Surrogate-model predictions

| crystal | functional | remark | result |
|---|---|---|---|
| Fm-3m ScSe(100) on Fm-3m TiC(100) | ML-estimated r2SCAN+rVV10 | - | separation work 1.42 J/m^2 |
| polar orthorhombic ZrO2(210)/rhombohedral MgTiO3(01-12) | ML-estimated r2SCAN+rVV10 | - | separation work 1.87 J/m^2 |
| Pm-3m Sc3InN(110) on I-42d CuInTe2(001) | ML-estimated r2SCAN+rVV10 | this method failed a lab check: work of separation | separation work 2.24 J/m^2 |
| tetragonal MoO2(001)/cubic CaTe(100) | ML-estimated r2SCAN+rVV10 | this method failed a lab check: work of separation | separation work 0.79 J/m^2 |
| hexagonal ScTe(10-13)/face-centered cubic Rh(110) | ML-estimated r2SCAN+rVV10 | - | separation work 3.79 J/m^2 |
| hexagonal TaB2(10-11)/zinc-blende AgI(110) | ML-estimated r2SCAN+rVV10 | this method failed a lab check: work of separation | separation work 0.76 J/m^2 |
| P3121 IrGe4(0001) on 4H SiC(0001)A | ML-estimated r2SCAN+rVV10 | this method failed a lab check: work of separation | separation work 4.21 J/m^2 |
| rhombohedral RbSmO2(0001)/tetragonal SrAu2O4(100) | ML-estimated r2SCAN+rVV10 | - | separation work 0.94 J/m^2 |
| cubic YSe(100)/cubic TlBr(110) | ML-estimated r2SCAN+rVV10 | this method failed a lab check: work of separation | separation work 0.54 J/m^2 |
| tetragonal CuInS2(101)/cubic RbH(110) | ML-estimated r2SCAN+rVV10 | - | separation work 1.12 J/m^2 |
| cubic Nb3Al2C(100)/monoclinic NbTe2(10-1) | ML-estimated r2SCAN+rVV10 | - | separation work 1.93 J/m^2 |
| V(110) on MoN(10−11) (δ-MoN structure) | ML-estimated r2SCAN+rVV10 | this method has passed no lab check, and failed one on pairs that react | ideal work of separation (W_sep) 5.18 J/m^2 |
| orthorhombic PbCl2(101)/rhombohedral KYS2(10-14) | ML-estimated r2SCAN+rVV10 | - | separation work 0.56 J/m^2 |
| Im-3m Cs(111) on P63/mmc C(0001) | ML-estimated r2SCAN+rVV10 | - | separation work 0.33 J/m^2 |
| delafossite PtCoO2(01-12)/hexagonal Zn(0001) | ML-estimated r2SCAN+rVV10 | - | separation work 1.6 J/m^2 |
| rhombohedral MoB2(10-11)/tetragonal AgLaOS(001) | ML-estimated r2SCAN+rVV10 | this method failed a lab check: work of separation | separation work 2.17 J/m^2 |
| In(101) on SiO2(100) (rutile structure) | ML-estimated r2SCAN+rVV10 | this method failed a lab check: a work of adhesion's change between two substrates | ideal work of separation (W_sep) 0.33 J/m^2 |
| CuAu-type NbIr(100)/cubic BaMoO3(100) | ML-estimated r2SCAN+rVV10 | - | separation work 3.9 J/m^2 |
| rhombohedral Ti2O3(0001)/trigonal Pd3P2S8(0001) | ML-estimated r2SCAN+rVV10 | this method failed a lab check: work of separation | separation work 0.7 J/m^2 |
| orthorhombic Ni2Si(101)/CrB-type TaB(111) | ML-estimated r2SCAN+rVV10 | - | separation work 4.66 J/m^2 |
| tetragonal NbRu(111)/L21 Co2MnSn(100) | ML-estimated r2SCAN+rVV10 | - | separation work 4.81 J/m^2 |
| cubic ZnS(110)/rhombohedral NaInSe2(10-14) | ML-estimated r2SCAN+rVV10 | - | separation work 0.58 J/m^2 |
| TiO2-terminated SrTiO3(001) (cubic perovskite structure) with a Sc(0001) overlayer | ML-estimated r2SCAN+rVV10 | this method failed a lab check: a work of adhesion's change between two substrates | ideal work of separation (W_sep) 2.87 J/m^2 |
| In2O3(11−20) (corundum structure) with an AgMg(110) overlayer | ML-estimated r2SCAN+rVV10 | this method failed a lab check: a work of adhesion's change between two substrates | ideal work of separation (W_sep) 1.75 J/m^2 |